ML-r2SCAN gives Ba3Sr3F16 in Cm an atomisation energy per atom of 4.62 eV per atom.
ML-r2SCAN predicts that Sr4ZnGa in P4/mmm has an atomisation energy per atom of 2.12 eV per atom.
ML-r2SCAN gives La4PtAu3 in Pmm2 an atomisation energy per atom of 5.00 eV per atom.
ML-r2SCAN gives Sr₁₀Mg₅Al₆In₁₅Ni₄ in Pbam an atomisation energy per atom of 2.97 eV per atom.
ML-r²SCAN+rVV10 predicts that KNaBiCl₆ in Cc has an atomisation energy per atom of 2.93 eV per atom.
ML-r2SCAN predicts that SrSn4 in Cmcm has an atomisation energy per atom of 3.20 eV per atom.
ML-r2SCAN predicts that Sc3SiB6 in Pmma has an atomisation energy per atom of 6.14 eV per atom.
ML-r2SCAN gives Ba₃ZrSi₂O₉ in P6₃/mmc an atomisation energy per atom of 6.48 eV per atom.
ML-r2SCAN predicts that CsB₃H₈ (cesium octahydrotriborate) in Cmcm has an atomisation energy per atom of 3.42 eV per atom.
ML-r2SCAN predicts that Y₂Ta₂InF₁₅ in C2/m has an atomisation energy per atom of 5.62 eV per atom.
ML-r²SCAN+rVV10 gives Rb14Sr7Ca7SbAs17 in P-4m2 an atomisation energy per atom of 3.04 eV per atom.
ML-r2SCAN predicts that Gd₄TaMn₃Ni₃PdPt₄ in Pmmm has an atomisation energy per atom of 5.36 eV per atom.
ML-r²SCAN+rVV10 gives Ba₂Hg₅Ga₃ in Ibam an atomisation energy per atom of 2.24 eV per atom.
ML-r2SCAN predicts that Y₄RuOs₃ in P4/mmm has an atomisation energy per atom of 6.04 eV per atom.
ML-r2SCAN gives Ti₂Ni₂IrPdCu₂ in P4̄m2 an atomisation energy per atom of 5.13 eV per atom.
ML-r²SCAN+rVV10 predicts that Ba₃TaOs₂Pd₂S₈ in I4/m has an atomisation energy per atom of 5.34 eV per atom.